Estimates for ideal, clean interfaces

tetragonal Ba2OTe(001)/rock-salt TmN(100) by surrogate r²SCAN+rVV10 -> work of separation 0.42 J/m²